Compound	Symmetry	System	Functional	Remark	Result
TiRh3 on an AlSb(110) substrate	-	-	ML-r2SCAN with HSE06 band edges	this method failed a lab check	Φ_Bn 1.02 eV
AlNbNi6	Fm-3m	(211)-oriented surface	ML-r²SCAN	-	E_surf 2.62 J/m2
Ge(110) grown on CaS(100)	-	-	ML-r2SCAN+rVV10 with HSE06 band edges	-	VBM of the film relative to the substrate 2.11 eV
BaThPt4	Imm2	-	ML-r²SCAN	-	E_form -1.02 eV atom⁻¹
Bi2O12Si3SnTe	P2_13	-	ML-r²SCAN	-	K_0 69 GPa
YMg(100)/BeO(10-10) interface	-	-	ML-r2SCAN+rVV10 with HSE06 band edges	this method failed a lab check	Φ_Bn 3.95 eV
Ni4Sb3Se5	R3	-	ML-r²SCAN	-	electrical resistivity at 300 K 42.3 μΩ cm
Rh (rhodium)	Fm-3m	dilute V impurity	ML-r²SCAN	-	dissolution energy from the elemental solute -1.73 eV
MnPd6Bi	P4/mmm	(102) surface	an ML model of the study of adsorption in HSE06+D4 (starting from r2SCAN+rVV10's structures)	-	adsorption energy of oxygen from HSE06 with the D4 dispersion correction 0.94 eV
Zr3PtC	Pnma	-	ML-r²SCAN	-	electrical resistivity at 300 K 68 μΩ cm
ScGe(010)/GaGeTe(0001)	-	-	ML-r2SCAN+rVV10	this method failed a lab check	work of separation 0.63 J/m2
glassy Nb2O5–La2O3–Ta2O5 (80 mol% Nb2O5, 16 mol% La2O3, 4 mol% Ta2O5)	-	-	ML-r2SCAN+rVV10	a learned potential made the glass	material density 4.80 g/cm3